Rough figures, taken from calculations and perturbed at random

When Be on Si's site next to interstitial H in 4H-SiC is calculated with approximate HSE06, the equilibrium binding energy at mid-gap is 2.42 eV. When C on O's site next to Si on Ga's site in beta-Ga2O3 (C2/m) is calculated with approximate HSE06 (remark: C_O–Si_Ga(+5) may not be converged), the energy gain upon C_O(+4) + Si_Ga(+1) → C_O–Si_Ga(+5) is -0.78 eV.